Neural-network predictions for known or invented materials (not first-principles results).

formula  method  remark  unrelaxed work of separation [J/m²]
amorphous HfSiO4–BeNi interface  ML-r²SCAN  a learned potential made the glass  1.74
amorphous HfO2–crystalline Nb3HfN4 interface, with 4.5 O/nm² at the interface  ML-r²SCAN  a learned potential made the glass  4.68
amorphous Al2O3–Ta3Ir interface  ML-r²SCAN  a learned potential made the glass  2.98
crystalline WZrC2 on amorphous HfO2  ML-r²SCAN  a learned potential made the glass  1.85